Formula; Space group; System; Theory; Remark; Result
Cs2Sn2S5; #15; -; ML-r2SCAN+rVV10; -; electron effective mass 0.55 m0
KTi6As2C2O4; C2/m; -; ML-DFT (r2SCAN); -; modulus of rigidity (G) 41.3 GPa
Rb3Nb4O4(PO4)3; #25; -; ML-r2SCAN+U; -; hole effective mass m_p* 2.50 m0
Sc6Sn2CO; #95; (001) surface; ML-DFT (r2SCAN); -; E_surf 1.18 J m-2
tetragonal SrHBr(001)/tetragonal HfO2(001); -; -; ML-r2SCAN+rVV10 with HSE06 band edges; -; ΔE_v (SrHBr relative to HfO2) 2.00 eV
Cs4TiO4; #151; -; ML-DFT (r2SCAN); -; hole effective mass m_p* 8.6 m0
Th2COTe; #156; (11-20) surface, from the bulk band edges; ML-r2SCAN+rVV10; -; ionization potential (IP) 3.72 eV
crystalline Ta3YN4/amorphous HfO2 interface; -; -; ML-DFT (r2SCAN); "a learned potential made the glass; this method failed a lab check"; effective work function (EWF) 3.72 eV
Ru3As2; #11; -; ML-r2SCAN+rVV10; -; bulk modulus 209 GPa
Ba4PdPt3Si4; #146; -; ML-DFT (r2SCAN); -; bulk modulus 74 GPa
Ge2SiO6; Pnma; -; ML-hybrid DFT (HSE06); -; static dielectric constant κ 10.4
monolayer WSi2N4 on ZrN(100); -; -; ML-r2SCAN+rVV10 with HSE06 band edges; this method failed a lab check; Schottky barrier height for electrons -0.05 eV
amorphous In51W35Sb14 oxide; -; -; ML-DFT (r2SCAN); a learned potential made the glass; ε(0) 14.0
Si0.0625Ge0.9375/Ge on GaP0.75Sb0.25(001); -; -; ML-HSE06 + SOC; this method failed a lab check; ΔE_c (Ge relative to Si0.0625Ge0.9375) -0.02 eV
YMgCuRh; #63; -; ML-DFT (r2SCAN); -; modulus of rigidity (G) 32.9 GPa
K2SiH5F; #15; -; ML-DFT (r2SCAN); -; estimated VBM–CBM gap 3.89 eV